A fitted model's guesses for possibly hypothetical materials (not simulated directly)

compound & symmetry & system & method & remark & result \\
\hline
trigonal Ag2 Ba1 S2(0001) slab & P$\bar{3}$m1 & from the bulk band edges & ML-DFT-HSE06 & - & ionization energy 5.53 eV \\
BaYCu2O4 & Cmmm & - & ML-DFT-HSE06 & - & estimated band gap E$_{g}$ 2.04 eV \\
monoclinic As4 K2 Sn1 & P2$_{1}$/c & - & ML-DFT-r2SCAN & - & r2SCAN electronic dielectric constant 7.34 \\
KTaO$_{3}$/LaScO$_{3}$ heterostructure (substrate: NdScO$_{3}$(001)) & - & - & an ML model of a dielectric-dependent hybrid + spin-orbit coupling & this method failed a lab check & ΔE$_{v}$ (KTaO$_{3}$ relative to LaScO$_{3}$) -0.02 eV \\